# Surrogate-model predictions for known or invented materials (not simulated directly)

We ran ML-r2SCAN+rVV10 on Zr₅Te₄(110) on top of ZnSb₂O₆(101) (remark: this method failed a lab check) and found that its ideal work of separation (W_sep) is 2.2 J m⁻².
We ran ML-r2SCAN+rVV10 on VIr₃(111) on top of SrWO₄(101), fit 3 (remark: this method failed a lab check) and found that its ideal work of separation (W_sep) is 0.8 J m⁻².